crystal	space group	functional	linear pressure coefficient of Eg [meV/GPa]
Ca1 In2 S4	Fddd, #70	ML-DFT (r2SCAN)	32